KNbO3/K0.5Na0.5SbO3 on CaZrO3(001) by an ML model of a dielectric-dependent hybrid with spin–orbit coupling (remark: this method failed a lab check) -> valence band offset of the first layer with respect to the second layer 0.53 eV
BaZrO3/Ba0.5Ca0.5Zr0.25Hf0.75O3 heterojunction grown on Sr0.5Pb0.5Zr0.25Hf0.75O3(001) by an ML model of a dielectric-dependent hybrid with spin–orbit coupling (remark: this method failed a lab check) -> valence band offset of the first layer with respect to the second layer 0.11 eV
β-Al1.25In0.25Ga0.5O3/β-(Al0.125Ga0.875)2O3 heterojunction grown on β-Al0.5Ga1.5O3(−201) by an ML model of a dielectric-dependent hybrid with spin–orbit coupling (remark: this method failed a lab check) -> valence band offset of the first layer with respect to the second layer -0.06 eV
BaHf0.25Ti0.75O3/KNbO3 heterojunction grown on SrTiO3(001) by an ML model of a dielectric-dependent hybrid with spin–orbit coupling (remark: this method failed a lab check) -> valence band offset of the first layer with respect to the second layer 0.08 eV
LaSc0.25In0.75O3/Ba0.5Ca0.5HfO3 heterojunction grown on LSAT(001) by an ML model of a dielectric-dependent hybrid with spin–orbit coupling (remark: this method failed a lab check) -> valence band offset of the first layer with respect to the second layer 0.69 eV
β-Sc2O3/β-Al0.5In0.25Ga1.25O3 on β-Al1.25In0.25Ga0.5O3(−201) by an ML model of a dielectric-dependent hybrid with spin–orbit coupling (remark: this method failed a lab check) -> valence band offset of the first layer with respect to the second layer -0.10 eV
β-Al0.5In0.25Ga1.25O3/β-AlGaO3 on β-Al0.25Ga1.75O3(010) by an ML model of a dielectric-dependent hybrid with spin–orbit coupling (remark: this method failed a lab check) -> valence band offset of the first layer with respect to the second layer 0.12 eV
LaAl0.75Sc0.25O3/Ba0.5Pb0.5TiO3 heterojunction grown on PbSn0.5Ti0.5O3(001) by an ML model of a dielectric-dependent hybrid with spin–orbit coupling (remark: this method failed a lab check) -> valence band offset of the first layer with respect to the second layer -0.80 eV
PbZrO3/Ba0.5Sr0.5ZrO3 on LaInO3(001) by an ML model of a dielectric-dependent hybrid with spin–orbit coupling (remark: this method failed a lab check) -> valence band offset of the first layer with respect to the second layer 1.19 eV
Sr0.5Pb0.5Zr0.75Hf0.25O3/YScO3 heterojunction grown on SrTiO3(001) by an ML model of a dielectric-dependent hybrid with spin–orbit coupling (remark: this method failed a lab check) -> valence band offset of the first layer with respect to the second layer 0.84 eV
NaTa0.25Nb0.75O3/BaTiO3 on La0.5Y0.5Ga0.25Sc0.75O3(001) by an ML model of a dielectric-dependent hybrid with spin–orbit coupling (remark: this method failed a lab check) -> valence band offset of the first layer with respect to the second layer -0.26 eV
SrSnO3/PbZr0.75Sn0.25O3 heterojunction grown on La0.5Y0.5ScO3(001) by an ML model of a dielectric-dependent hybrid with spin–orbit coupling (remark: this method failed a lab check) -> valence band offset of the first layer with respect to the second layer -1.35 eV
β-(In0.125Ga0.875)2O3/β-AlIn0.25Ga0.75O3 heterojunction grown on β-Al0.5Ga1.5O3(001) by an ML model of a dielectric-dependent hybrid with spin–orbit coupling (remark: this method failed a lab check) -> valence band offset of the first layer with respect to the second layer 0.16 eV
BaHf0.5Ti0.5O3/Ba0.5Pb0.5SnO3 heterojunction grown on La0.5Bi0.5In0.5Y0.5O3(001) by an ML model of a dielectric-dependent hybrid with spin–orbit coupling (remark: this method failed a lab check) -> valence band offset of the first layer with respect to the second layer 0.05 eV
β-Ga2O3/β-Al1.25In0.5Ga0.25O3 on β-Al0.25Ga1.75O3(010) by an ML model of a dielectric-dependent hybrid with spin–orbit coupling (remark: this method failed a lab check) -> valence band offset of the first layer with respect to the second layer 0.12 eV
β-Al1.25Ga0.75O3/β-Al0.75In0.5Ga0.75O3 on β-Al0.75Ga1.25O3(−201) by an ML model of a dielectric-dependent hybrid with spin–orbit coupling (remark: this method failed a lab check) -> valence band offset of the first layer with respect to the second layer -0.66 eV
SrSnO3/YSc0.5In0.5O3 on PbSnO3(001) by an ML model of a dielectric-dependent hybrid with spin–orbit coupling (remark: this method failed a lab check) -> valence band offset of the first layer with respect to the second layer -0.61 eV
β-(Al0.75In0.25)2O3/β-Al0.75In0.5Ga0.75O3 heterojunction grown on β-AlGaO3(010) by an ML model of a dielectric-dependent hybrid with spin–orbit coupling (remark: this method failed a lab check) -> valence band offset of the first layer with respect to the second layer -0.30 eV
CaSn0.75Ti0.25O3/LaGa0.75Sc0.25O3 heterojunction grown on YInO3(001) by an ML model of a dielectric-dependent hybrid with spin–orbit coupling (remark: this method failed a lab check) -> valence band offset of the first layer with respect to the second layer -0.42 eV
KNbO3/La0.5Y0.5LuO3 heterojunction grown on Ba0.5Pb0.5TiO3(001) by an ML model of a dielectric-dependent hybrid with spin–orbit coupling (remark: this method failed a lab check) -> valence band offset of the first layer with respect to the second layer -0.43 eV
KTa0.5Nb0.5O3/KTa0.75Nb0.25O3 heterojunction grown on Ba0.5Ca0.5ZrO3(001) by an ML model of a dielectric-dependent hybrid with spin–orbit coupling (remark: this method failed a lab check) -> valence band offset of the first layer with respect to the second layer 0.09 eV
Ba0.5Sr0.5TiO3/SrHf0.5Ge0.5O3 on CaHf0.25Ti0.75O3(001) by an ML model of a dielectric-dependent hybrid with spin–orbit coupling (remark: this method failed a lab check) -> valence band offset of the first layer with respect to the second layer 0.84 eV
NaTa0.5Sb0.5O3/BiAl0.75Sc0.25O3 on K0.5Ag0.5TaO3(001) by an ML model of a dielectric-dependent hybrid with spin–orbit coupling (remark: this method failed a lab check) -> valence band offset of the first layer with respect to the second layer -1.10 eV
Ba0.5Pb0.5TiO3/SrZrO3 heterojunction grown on Y0.5Bi0.5LuO3(001) by an ML model of a dielectric-dependent hybrid with spin–orbit coupling (remark: this method failed a lab check) -> valence band offset of the first layer with respect to the second layer 1.25 eV